Estimates, from a fitted model

Each compound, then its ML-estimated forbidden gap [electron-volts]
Ce₀.₉₆La₀.₀₄Cd₃P₃ | 0.71
Si0.05Ag2Ge0.95S3 | 2.05
CsPtI₂.₆Br₀.₄ | 1.46
CsBiTe2 | 0.54
Cu₃C₉S₂₂ [No. 147] | 2.17
LaAl₀.₉Pd₀.₁O₃ | 3.62
ZnS0.63Se0.37 | 3.12
Tl2Mg3Te4 | 1.84